ML-hybrid DFT (HSE06) gives N_O in Zn2BeO3 (zinc beryllium oxide) (Imm2, no. 44) (remark: further charges may be stable) a (0/-1) defect level above the top of the valence band of 1.87 eV.